- Na3SmAs2S8 (C2/c): ML-r2SCAN+rVV10 mean electron effective mass 0.9 electron masses